## Co₃AsO₆ (R3)
ML-r2SCAN+U results
valence-band hole effective mass: 5.4 m₀

## In₃Al₅O₁₂ (Ia3̄d)
ML-r2SCAN, averaged at 300 K, over all directions results
average effective mass of holes: 8.3 m₀

## Sr3SnO4 (Pmn21)
ML-DFT-r2SCAN results
valence-band hole effective mass: 1.05 m₀

## InAl₂N₃ (Cmc2₁)
ML-DFT-r2SCAN results
valence-band hole effective mass: 1.65 m₀

## LaCu₃O₆ (Ccc2)
ML-DFT-r2SCAN results
valence-band hole effective mass: 6.3 m₀

## KMgInAs₂ (C2/m)
ML-r2SCAN+rVV10 results
valence-band hole effective mass: 0.86 m₀

## LiNbMoO₆ (Pbcn)
ML-DFT-r2SCAN results
valence-band hole effective mass: 3.6 m₀

## RbCeCrO₄ (Imma)
ML-r2SCAN+U results
valence-band hole effective mass: 5.1 m₀

## InAcO₃ (P2/c)
ML-DFT-r2SCAN results
valence-band hole effective mass: 1.52 m₀

## AlAg₃F₆ (P2₁/c)
ML-r2SCAN+rVV10, averaged at 300 K results
average effective mass of holes: 12.6 m₀

## KLiTlP (R3m)
ML-r2SCAN+rVV10 results
valence-band hole effective mass: 0.70 m₀

## C₈H₁₆P₂O₆Zn (P2₁/c)
ML-r2SCAN+rVV10 results
valence-band hole effective mass: 7.0 m₀

## MgS2O3 (P-1)
ML-DFT-r2SCAN results
valence-band hole effective mass: 3.18 m₀

## ArSe₂ (R3̄)
ML-r2SCAN+rVV10 results
valence-band hole effective mass: 1.71 m₀

## CsAgGeF6 (P312)
ML-DFT-r2SCAN results
valence-band hole effective mass: 47 m₀

## Tl₂CaBr₂F₂ (I4/mmm)
ML-r2SCAN+rVV10 results
valence-band hole effective mass: 1.19 m₀